None of the values below was calculated or measured; each is a machine-learned estimate of what the named method would yield. Some random noise has been added.

The surrogate r2SCAN bulk-to-interface segregation energy for an interstitial C atom in the interfacial region of CoSi2/Ge(110) (remark: an idealized interface) is -1.4 eV.
We consider an interstitial Ti atom sitting between the Gd5Si3 (relaxed from COD 1533596) film and the Si(111) surface (remark: an idealized interface), for which the surrogate r2SCAN interfacial segregation energy (energy at the preferred interface site, taking the semiconductor interior as zero) is about -1.9 eV.
Here the best-site segregation energy for TaGe2 on Ge(111) with Ga at a site normally held by Ge at the interface (remark: an idealized interface) is given by surrogate r2SCAN as -0.47 eV.
As for the NbCrN (relaxed from COD 1528599)/Si(001) interface with the As_Si substitutional defect (remark: an idealized interface), the dopant segregation energy (best interface site relative to the semiconductor interior, negative if the interface is preferred) with surrogate r2SCAN comes out at -0.9 eV.
Question: For the Zr2Cu/Si(111) heterointerface hosting an extra Ag atom between lattice sites (remark: an idealized interface), what is the dopant segregation energy (best interface site relative to the semiconductor interior, negative if the interface is preferred) in surrogate r2SCAN? Answer: -1.9 eV.
Method: surrogate r2SCAN; property: dopant segregation energy (positive if the dopant prefers the semiconductor interior to every interface site); structure: interstitial Fe in the interfacial region of Au/Si(111) (remark: an idealized interface); value: -1.5 eV.
System: the Hf_i defect at the interface between ErAu and SiGe(110) (remark: an idealized interface); functional: surrogate r2SCAN; segregation energy (negative when the best interface site is more stable than a site inside the semiconductor): about -2.55 eV.
Question: For the Al interstitial at the plane of contact between ZrGe2 and Ge(001) (remark: an idealized interface), what is the segregation energy in surrogate r2SCAN? Answer: -2.99 eV.
Note on an extra Mn atom between lattice sites at the interface of Cr on Si(111) (remark: an idealized interface): segregation energy (minimum dopant energy over interface sites minus its energy within the semiconductor) with surrogate r2SCAN is about -3.0 eV.
Note on a single W interstitial at the interface of Si(111) with an overlayer of MgGa2 (remark: an idealized interface): interfacial segregation energy (energy at the preferred interface site, taking the semiconductor interior as zero) with surrogate r2SCAN is -1.36 eV.
Entry for Sb at a site normally held by Ge at the boundary between Ge(111) and a film of Ni2Si (Co2Si type) (remark: an idealized interface): surrogate r2SCAN segregation energy per atom (most stable interface position minus a position inside the semiconductor) = -0.94 eV.
Based on surrogate r2SCAN, the bulk-to-interface transfer energy (dopant energy at the best interface site minus that in the semiconductor) for the Nb_i defect sitting between the Ir2Si film and the Si(111) surface (remark: an idealized interface) is estimated at -2.36 eV.
Question: For the W/Ge(110) interface with P at a site normally held by Ge (remark: an idealized interface), what is the interface segregation energy in surrogate r2SCAN? Answer: -1.5 eV.
This section concerns substitutional B on the Si site sitting between the MnSi (FeSi type) film and the SiGe(001) surface (remark: an idealized interface), whose interface segregation energy (referenced to the dopant inside the semiconductor, negative if the best interface site attracts it) in surrogate r2SCAN is -0.9 eV.
Entry for Ga on the Si sublattice at the boundary between Si(001) and a film of V2B3 (remark: an idealized interface): surrogate r2SCAN interface segregation energy = -0.9 eV.
The surrogate r2SCAN result for the interfacial segregation energy (energy at the preferred interface site, taking the semiconductor interior as zero) of an interstitial F atom at the Al/Ge(111) interface (remark: an idealized interface) is -1.3 eV.
The value we adopt for the surrogate r2SCAN best-site segregation energy (interface minus semiconductor interior) of the C interstitial located at the SiGe(110)/K boundary (remark: an idealized interface) is -2.0 eV.
The surrogate r2SCAN result for the segregation energy (energy change on moving the dopant from inside the semiconductor to its most stable interface site) of an interface between Mo2B (relaxed from COD 1511240) and Si(001) containing the W interstitial (remark: an idealized interface) is about -2.5 eV.
